# Properties predicted by machine learning for real and hypothetical materials (not simulated directly)

Task: estimate the ML-r²SCAN+rVV10 result for K6Cd6Sb2AsI9 [Imm2].
Answer: formation energy -0.99 eV per atom

Task: estimate the ML model of a learned potential result for Si₀.₅₁Ta₀.₃₉Mg₀.₁O₂.₁ glass.
Answer: density 4.30 g/cm³

Q: What does ML-r²SCAN give for Sr3Sc2O6 [I4/mmm]?
A: The static dielectric constant is 22.6.

Task: estimate the ML-G0W0 with spin-orbit coupling result for CaNd₂SnO₆ [R3̄, no. 148] (remark: 4f levels left out).
Answer: estimated band gap 6.35 eV

Q: What does ML-r²SCAN with HSE06 band edges give for nitrogen incorporated on the oxygen sublattice in ZnCoSi₂O₆ [C2/c, no. 15] (remark: further charges may be stable)?
A: The transition level above valence band (0/-1) is 1.79 eV.

Q: What does ML-r²SCAN and r²SCAN+rVV10 give for ZnBe₃Te₄ [P6₃mc, no. 186]?
A: The static dielectric constant is 8.6.

Task: estimate the ML-r²SCAN+rVV10 result for LiAlSnS₄ (110) [P4₁22, no. 91].
Answer: surface energy 0.61 J/m²

Task: estimate the ML-r²SCAN result for Al₀.₆₆Ta₀.₃₄O₁.₈₄ glass (remark: a learned potential made the glass).
Answer: static dielectric constant 11.5

Task: estimate the ML-r²SCAN+rVV10 result for glassy Sn0.63In0.23Ta0.14O1.955 (remark: a learned potential made the glass).
Answer: Young's modulus 120 GPa

Task: estimate the ML-HSE result for NiPtSe2 [P-1].
Answer: estimated band gap 0.14 eV

Task: estimate the ML-r²SCAN+rVV10 with HSE06 band edges result for BP(110) [F4̄3m]/HfO₂(110) [Fm3̄m].
Answer: valence offset (film less substrate) 3.30 eV

Task: estimate the ML-r²SCAN result for Ca₂LaPaO₆ [C2/m, no. 12].
Answer: static dielectric constant 20.6

Q: What does ML-r²SCAN+rVV10 give for the tugarinovite-structured WO₂(111)–Ag(001) interface (remark: this method failed a lab check)?
A: The work of separation is 1.22 J/m².

Task: estimate the ML-r²SCAN+rVV10 result for amorphous B42Al43N10H5 at 2.179 g/cm³ (remark: a learned potential made the glass).
Answer: formation energy -0.11 eV/atom

Task: estimate the ML model of a learned potential result for aluminum silicon tantalum oxynitride glass (Al₀.₅₈Si₀.₃₂Ta₀.₁O₁.₂₅₈N₀.₃₃₄).
Answer: density 3.48 g/cm³

Q: What does ML-r²SCAN give for Hf₂ZrTa₁₂Pt₃C₁₃ [Cm, no. 8]?
A: The shear modulus is 154 GPa.